Estimates, from a fitted model

For each compound: ML-estimated heat of formation [eV/atom]; ML-estimated highest phonon frequency [meV]
ZnAu$_{2}$Ni -0.16 24.9
AsNO -0.47 124
Cs$_{2}$LiPrCl$_{6}$ -2.5 33.3
Ag$_{2}$CuO$_{2}$ -0.41 70.6
TiPd$_{2}$ -0.58 27.9
Cu$_{8}$SnS$_{6}$ -0.31 44.4
Tl$_{2}$ReCl$_{6}$ -1.0 42.9
PInCl$_{6}$ -1.0 60.2
Ca$_{2}$F$_{5}$ -3.8 49.8
LiSbBr$_{4}$ -1.0 33.1
Ce$_{2}$CoO$_{4}$ -3.1 75.2
I$_{2}$O$_{7}$ -0.14 113
zirconium monofluoride -2.4 44.4
AgPdI3 -0.29 23.5
Co3Pb2I10 -0.43 24.6
BaYF$_{5}$ -4.4 57.5
ScBi$_{7}$I$_{10}$O$_{7}$ -1.1 63.5
ScTi -0.08 26.4
NbAl -0.39 46.7
Co5Sb2 -0.06 33.0
Mo$_{0.32}$Pt$_{2.68}$ -0.11 23.4
K$_{2}$NaYBr$_{6}$ (Fm$\bar{3}$m, #225) -2.1 27.0
SmYbO$_{3}$ -3.8 75.4
AlBrO -2.5 105
Mo$_{0.71}$Pt$_{1.29}$ -0.30 24.6
Ir$_{1.88}$Te$_{0.12}$O$_{3}$ -0.73 87.8
I-42d RbVN2 -0.8 118
TbSCl -2.5 40.0
LaNb$_{3}$O$_{9}$ -3.1 113
Cu2AsAgO5 -1.0 112
Cs$_{2}$TlBr$_{3}$ -1.7 11.9
Ti$_{2}$FeCo -0.39 36.1